Estimated by a model fitted to DFT

crystal & space group & case & method & result \\
\hline
SiO2 & P3221 & mobile interstitial Cd carrying total charge +2, α-quartz & ML-r2SCAN & migration energy 0.21 eV \\
ZnO & P63mc & Te interstitial, q = +6, wurtzite & estimated HSE06 & migration barrier 2.53 eV \\